Estimates for ideal, clean interfaces

hexagonal beryllium(0001)/rhombohedral Ba₂NF(011̄2) was studied in ML-estimated r²SCAN+rVV10 (remark: this method failed a lab check: work of separation), where its work of interfacial separation equals 0.84 J m⁻². body-centered cubic molybdenum(100)/tetragonal CdZnTe₂(001) [zincblende (100)] was studied in ML-estimated r²SCAN+rVV10 (remark: this method failed a lab check: work of separation), where its work of interfacial separation equals 2.32 J m⁻². Im-3m W(100) on Im-3m Ta(110) was studied in ML-estimated r²SCAN+rVV10, where its work of interfacial separation equals 5.37 J m⁻². Within ML-estimated r²SCAN+rVV10, trigonal magnesium chloride (0001)/hexagonal potassium bismuthide (101̄0) is found to have a work of interfacial separation of 0.17 J m⁻². cubic ZrRh₃(100)/tetragonal praseodymium oxyiodide (001) was studied in ML-estimated r²SCAN+rVV10 (remark: this method failed a lab check: work of separation), where its work of interfacial separation equals 1 J m⁻². tetragonal CuMnAs(001)/hexagonal magnesium(101̄0) was studied in ML-estimated r²SCAN+rVV10, where its work of interfacial separation equals 2.33 J m⁻². C49 zirconium disilicide (001)/cubic cesium bromide (110) was studied in ML-estimated r²SCAN+rVV10 (remark: this method failed a lab check: work of separation), where its work of interfacial separation equals 0.5 J m⁻². Within ML-estimated r²SCAN+rVV10, P6/mmm CoSn(10-10) on Pnma CsPbBr3(010) (remark: this method failed a lab check: work of separation) is found to have a work of interfacial separation of 0.85 J m⁻². P63/mmc Ru(10-10) on Cmce Ga(001) was studied in ML-estimated r²SCAN+rVV10, where its work of interfacial separation equals 3.73 J m⁻². Within ML-estimated r²SCAN+rVV10, tetragonal Ti₄O₅(101)/cubic calcium oxide (100) (remark: this method failed a lab check: work of separation) is found to have a work of interfacial separation of 1.23 J m⁻². Within ML-estimated r²SCAN+rVV10, the cerium(001)/tugarinovite-type molybdenum dioxide (010) interface (remark: this method has passed no lab check, and failed one on pairs that react) is found to have a work of separation (WoS) of 3.23 J m⁻². Na(110) on NaTaO3(001) (orthorhombic perovskite structure) was studied in ML-estimated r²SCAN+rVV10 (remark: this method failed a lab check: a work of adhesion's change between two substrates), where its work of separation (WoS) equals 0.78 J m⁻².